# Approximate values from a learned model

Q: What does ML-r2SCAN+rVV10 shifted to the HSE06 gap give for NbOsI2Br6 (space group Pmn21)?
A: The birefringence at 589 nm is 0.65.

Q: What does ML-r2SCAN shifted to the HSE06 gap give for AgGaGeO4 (space group P1)?
A: The birefringence at 589 nm is 0.034.

Task: estimate the ML-r2SCAN+rVV10 shifted to the HSE06 gap result for ordered Na0.5Rb0.5MgBr3 (space group R3).
Answer: birefringence at 589 nm 0.0039

Q: What does ML-r2SCAN+U shifted to the HSE06 gap give for Co2FeTi3(TaO4)6 (space group P-42m)?
A: The birefringence at 589 nm is 0.099.

Task: estimate the ML-r2SCAN+rVV10 shifted to the HSE06 gap result for RbCu2I3 (space group Pnma).
Answer: birefringence at 589 nm 0.047

Q: What does ML-r2SCAN+rVV10 shifted to the HSE06 gap give for Cs4PdSb2S8 (space group P-1)?
A: The birefringence at 589 nm is 0.28.

Q: What does ML-r2SCAN+rVV10 shifted to the HSE06 gap give for B21H16Rh (space group P3m1)?
A: The birefringence at 589 nm is 0.150.

Q: What does ML-r2SCAN+rVV10 shifted to the HSE06 gap give for C10H14SnN6O4 (space group C2/c)?
A: The birefringence at 589 nm is 0.32.

Q: What does ML-r2SCAN shifted to the HSE06 gap give for Ca2Ta2O7 (space group P-1)?
A: The birefringence at 589 nm is 0.056.

Task: estimate the ML-r2SCAN+rVV10 shifted to the HSE06 gap result for Fr4Ca3Cl10 (space group I4/mmm).
Answer: birefringence at 589 nm 0.0028

Task: estimate the ML-r2SCAN shifted to the HSE06 gap result for SrLaAlTaO5N (space group Imm2).
Answer: birefringence at 589 nm 0.124

Q: What does ML-r2SCAN+U shifted to the HSE06 gap give for Bi3Fe2GaO9 (space group Cmmm)?
A: The birefringence at 589 nm is 0.066.